* RhY3O6 (space group No. 148): ML-r²SCAN shifted to the HSE06 gap direct absorption at 589 nm 0.0 per μm
* Co2Y3Si4 (space group No. 12): ML-r2SCAN meta-GGA reflectance (633 nm) 46.3 %
* Y6SbAsSe3S3 (space group No. 2): ML-r2SCAN meta-GGA widest phonon gap 6 cm-1
* Pd9InZn2 (space group P4/mmm): ML-r2SCAN meta-GGA reflectance (633 nm) 62.9 %